Neural-network predictions for known or invented materials (not simulated directly).

We ran ML-r2SCAN meta-GGA on BaMg$_3$Sb$_3$ [P6$_3$/mmc] and found that its bulk elastic modulus is 36.6 GPa. When ZrPtGe [F$\bar{4}$3m] is calculated with ML-r2SCAN meta-GGA, the static relative permittivity is 20.1. When BL HfGeTe$_4$ is calculated with ML-r2SCAN+rVV10 (remark: this method failed a lab check), the work of separation is 0.345 J/m^2. We ran ML-r2SCAN meta-GGA on the (211) surface of NbIr6Ag [P4/mmm] and found that its workfunction is 4.87 eV. When a film of Re$_3$Fe on amorphous ZrO$_2$ is calculated with ML-r2SCAN meta-GGA (remark: a learned potential made the glass; this method failed a lab check), the effective workfunction Φ$_{eff}$ is 4.28 eV. We ran ML-r2SCAN+rVV10 on Ge2O3Se [C2] and found that its predicted bandgap energy is 2.71 eV. When In(101) on MgCO3(10−14) (calcite structure) is calculated with ML-r2SCAN+rVV10 (remark: this method failed a lab check), the work of separation is 0.32 J/m^2. When B2Sn2O7 [P-1] is calculated with ML-r2SCAN meta-GGA, the predicted bandgap energy is 2.93 eV. We ran ML-HSE06 hybrid DFT on MgGe4Mo3WN4 [P-3m1] and found that its predicted bandgap energy is 0.00 eV. We ran an ML model of a learned potential on amorphous Ge$_{13}$Si$_8$Sb$_{20}$Te$_{59}$ and found that its density (d) is 5.41 g/cm3. We ran ML-r2SCAN meta-GGA on a solid solution of cadmium in aluminum at a temperature of 650 K and found that its GB segregation free energy is -0.37 eV. When CoI$_2$ [P$\bar{3}$m1] is calculated with ML-r2SCAN+U+rVV10, the electron effective mass m* is 8.8 mₑ. We ran ML-r2SCAN and r2SCAN+rVV10 on RbSmSnS$_4$ [P2$_1$2$_1$2$_1$] and found that its ε$_{inf}$ is 4.63. We ran ML-r2SCAN meta-GGA on a neutral O vacancy in Y$_4$Co$_6$O$_{19}$ [I23] (O-rich limit) and found that its formation energy is 0.05 eV. We ran an ML model of the study of adsorption in HSE06 (starting from r2SCAN's structures) on the (001) face of La$_2$MgCu [P4/mmm] and found that its ΔE$_{ads}$(CO) at the HSE06 level is -2.55 eV. When a neutral Cu vacancy in CuRuTeO$_6$ [C2/c] (Cu-rich limit) is calculated with ML-r2SCAN meta-GGA, the formation energy is 2.34 eV. When Ag$_2$Ta$_2$(P$_2$O$_7$)$_3$ [P6$_3$/m] is calculated with ML-r2SCAN meta-GGA, the modulus of rigidity is 25.1 GPa. We ran ML-r2SCAN+U on a neutral Mg vacancy in SrMgNiF$_6$ [P$\bar{3}$1c] (Mg-rich limit) and found that its formation energy is 11.88 eV. When the (11$\bar{2}$0) face of LiMgAlTeO$_6$ [R3] (from the bulk band edges) is calculated with ML-r2SCAN meta-GGA, the ionization potential (IP) is 8.37 eV. We ran ML-r2SCAN meta-GGA on the (210) face of La$_2$TiO$_5$ [Pnma] and found that its ionization potential (IP) is 5.99 eV. When NaLiV$_2$O$_6$ [C2/c] is calculated with ML-DD-RSH-CAM with spin-orbit coupling, the predicted bandgap energy is 6.73 eV. We ran ML-HSE06 + SOC on AlAs0.4375P0.0625Sb0.5/AlAs0.375Sb0.625 on In0.375Al0.625As(001) (remark: this method failed a lab check) and found that its band offset CBM(AlAs$_{0.375}$Sb$_{0.625}$) − CBM(AlAs$_{0.4375}$P$_{0.0625}$Sb$_{0.5}$) is 0.02 eV. We ran an ML model of the study of adsorption in HSE06+D4 (starting from r2SCAN's structures) on the (10$\bar{1}$0) face of W$_5$TiN$_6$ [P$\bar{3}$m1] and found that its adsorption energy E$_{ads}$ of CO calculated using HSE06 with the D4 dispersion correction is -2.37 eV. We ran ML-r2SCAN meta-GGA on RaCaW$_2$N$_4$ [P6$_3$/mmc] and found that its ε$_{inf}$ is 10.5. When Pbcn BiVO4(010) on C2/m Sc2Si2O7(010) is calculated with ML-r2SCAN+rVV10 (remark: this method failed a lab check), the work of separation is 1.20 J/m^2. When CdSi$_3$Hg$_2$Se$_6$S$_3$ [P$\bar{1}$] is calculated with ML-r2SCAN meta-GGA, the bulk elastic modulus is 22.9 GPa. We ran ML-r2SCAN meta-GGA on Na$_3$Li$_3$Ac$_2$Ge$_4$O$_{14}$ [R$\bar{3}$m] and found that its E$_{form}$ is -2.35 eV per atom. When HfNi$_2$Ga on an In$_2$AsP(110) substrate is calculated with ML-r2SCAN with HSE06 band edges (remark: this method failed a lab check), the electron injection barrier is -0.18 eV. We ran ML-r2SCAN+rVV10 on the (130) surface of LaIn2Ag4Bi3 [Cmmm] and found that its workfunction is 4.05 eV. We ran ML-r2SCAN meta-GGA on Sb$_4$(BO$_4$)(PO$_4$)$_3$ [Cm] and found that its E$_{form}$ is -1.94 eV per atom. When Ca$_2$BiP [R$\bar{3}$m] is calculated with ML-r2SCAN meta-GGA, the modulus of rigidity is 21.7 GPa. We ran ML-r2SCAN+rVV10 on Sr$_3$I$_2$O$_2$ [Cmcm] and found that its hole effective mass is 3.08 mₑ.